crystal; functional; free energy change per solute atom on segregation from the bulk to grain boundaries [eV]
aluminum containing dissolved mercury at 850 kelvin; ML-r2SCAN; -0.42
tungsten containing dissolved oxygen at 900 kelvin; ML-r2SCAN; -3.11
copper containing dissolved iodine at 400 kelvin; ML-r2SCAN; -1.32
copper containing dissolved gold at 650 kelvin; ML-r2SCAN; -0.33
iridium containing dissolved scandium at 600 kelvin; ML-r2SCAN; -0.61
ruthenium containing dissolved sulfur at 550 kelvin; ML-r2SCAN; -1.68
As in Al at 750 K; ML-r2SCAN; -0.47
Tl in Pt at 850 K; ML-r2SCAN; -0.42
iridium containing dissolved gold at 600 kelvin; ML-r2SCAN; -0.70
aluminum containing dissolved phosphorus at 450 kelvin; ML-r2SCAN; -0.61
molybdenum containing dissolved arsenic at 750 kelvin; ML-r2SCAN; -1.20
platinum containing dissolved bromine at 550 kelvin; ML-r2SCAN; -1.01
palladium containing dissolved arsenic at 700 kelvin; ML-r2SCAN; -0.64
platinum containing dissolved calcium at 400 kelvin; ML-r2SCAN; -0.92
ruthenium containing dissolved thallium at 800 kelvin; ML-r2SCAN; -0.95
platinum containing dissolved potassium at 400 kelvin; ML-r2SCAN; -1.37
palladium containing dissolved calcium at 550 kelvin; ML-r2SCAN; -0.58
silver containing dissolved fluorine at 750 kelvin; ML-r2SCAN; -0.59
platinum containing dissolved indium at 400 kelvin; ML-r2SCAN; -0.22
Hf in Rh at 900 K; ML-r2SCAN; -0.32
Pd in Al at 550 K; ML-r2SCAN; -0.38
ruthenium containing dissolved chromium at 400 kelvin; ML-r2SCAN; -0.19
nickel containing dissolved nitrogen at 600 kelvin; ML-r2SCAN; -0.85
cobalt containing dissolved manganese at 450 kelvin; ML-r2SCAN; -0.26
nickel containing dissolved cadmium at 600 kelvin; ML-r2SCAN; -0.73
Na in Ti at 500 K; ML-r2SCAN; -0.28
aluminum containing dissolved rhodium at 750 kelvin; ML-r2SCAN; -0.51
cobalt containing dissolved fluorine at 500 kelvin; ML-r2SCAN; -1.31
platinum containing dissolved rhenium at 450 kelvin; ML-r2SCAN; -0.02
molybdenum containing dissolved arsenic at 700 kelvin; ML-r2SCAN; -1.21
aluminum containing dissolved rhenium at 500 kelvin; ML-r2SCAN; -0.30
B in Ni at 700 K; ML-r2SCAN; -1.60